{"formula": "HfRh4Ir4", "sg": "I4/mmm", "case": "(301) surface plane", "xc": "an ML model of the study of adsorption in HSE06+D4 (starting from r²SCAN+rVV10's structures)", "adsorption energy of sulfur from HSE06 with the D4 dispersion correction [eV]": -2.81}
{"formula": "SiGe (110) with an yttrium arsenide overlayer", "xc": "ML-r²SCAN with HSE06 band edges", "remark": "this method failed a lab check", "ΦBn [eV]": 0.67}
{"formula": "amorphous Si52Ga40Sb8 oxide", "xc": "ML-r²SCAN+rVV10", "remark": "a learned potential made the glass", "density ρ [g/cc]": 3.39}
{"formula": "silicon (111) with a Pd2B overlayer", "xc": "ML-r²SCAN with HSE06 band edges", "remark": "this method failed a lab check", "ΦBn [eV]": 0.61}